These calculated values have been blurred a little, so none is exact.

Method: approximate HSE06+SOC; property: conduction band offset ΔE$_c$ (positive if lower in the first layer); structure: the Al$_{0.875}$Ga$_{0.125}$P$_{0.1875}$Sb$_{0.8125}$/In$_{0.1875}$Al$_{0.4375}$Ga$_{0.375}$Sb heterojunction, strained to AlSb (001); value: about 0.23 eV.
Approximate r2SCAN+rVV10 with HSE06 band edges | monolayer SnS stacked on monolayer PtTeS (remark: unreliable, as it has next to no gap; this method failed a lab check: barrier for holes) | valence band offset ΔE$_v$ (positive if lower in the top layer) | -0.9 eV
For reference, the approximate hybrid DFT (HSE06) binding energy (energy cost of separating the pair) for $\mathrm{Al_{Hf}}$′ + $\mathrm{N_{O}}$′ → ($\mathrm{Al_{Hf}}$–$\mathrm{N_{O}}$)′′ for the aluminum–nitrogen complex ($\mathrm{Al_{Hf}}$–$\mathrm{N_{O}}$) in HfZrO$_4$ (HZO) (Pc, #7, ordered alloy) is -0.4 eV.
The table lists the approximate hybrid DFT (HSE06) binding energy (energy cost of separating the pair) for neutral pair from neutral constituents for the silicon–zinc complex ($\mathrm{Si_{As}}$–$\mathrm{Zn_{Ga}}$) in zinc-blende gallium arsenide as -0.08 eV.
We report the approximate hybrid DFT (HSE06) energy of an interstitial in bulk Si relative to the main interface site for the GaP/Si(001) interface containing F interstitials (2D concentration of 1.69×10¹⁴ atoms per cm²) as 0.38 eV.
For the band offset shift (Ge − Si) of the Ge/Si(001) heterostructure with an interfacial Ge or Si atom replaced by Pb (2D concentration of 1.69×10¹⁴ atoms per cm²), approximate hybrid DFT (HSE06) yields -0.03 eV.
When B for Si in plane 5 (site 4, with 4 Si as neighbours) at a contact of amorphous Ti0.33Si0.67 on Si, sample 4 is treated with approximate r2SCAN (VASP, relaxed), the change in electron Schottky barrier height is 1.10 eV.
The metastable ε(−/2−) − E$_v$ for F on O's site next to interstitial H in Si2N2O (Cmc21), according to approximate hybrid DFT (HSE06), is about 4.03 eV.
Based on approximate DFT (r2SCAN), the ε(−/2−) − E$_v$ for the carbon–strontium complex ($\mathrm{C_{O}}$–$\mathrm{Sr_{Hf}}$) in HfZrO$_4$ (HZO) (Pc, #7, ordered alloy) is estimated at 2.8 eV.
Modelling N on O's site next to a vacancy of O in beta-Ga2O3 (C2/m) with approximate hybrid DFT (HSE06), one finds that the E$_c$ − ε(+/−) is 0.95 eV.
We report the approximate r2SCAN (VASP, relaxed) change in electron Schottky barrier height for the In-doped a-Ti$_{0.33}$Si$_{0.67}$/Si contact (sample 2, dopant on Si site 1 in plane 3, with 4 Si neighbors) as 0.3 eV.
Going by approximate r2SCAN (VASP, relaxed, force limit: 0.01, spin orbit: False), the change in electron Schottky barrier height for sulfur incorporated interstitially in an amorphous Hf$_{0.50}$Si$_{0.50}$ film contacting Si (site 3 of sample 4, with 1 hafnium and 5 silicon neighbors) should be about 0.0 eV.
Entry for Ga on Si's site next to interstitial Co in diamond cubic Si (Fd-3m): approximate hybrid DFT (HSE06) binding energy (energy cost of separating the pair) for neutral pair from neutral constituents = about 1.59 eV.
Based on approximate DFT (r2SCAN), the upper bound on the 3D migration barrier for diffusion of titanium-site zinc via titanium vacancies in Ti (titanium) (P6$_3$/mmc, #194, hcp) is estimated at about 1.44 eV.
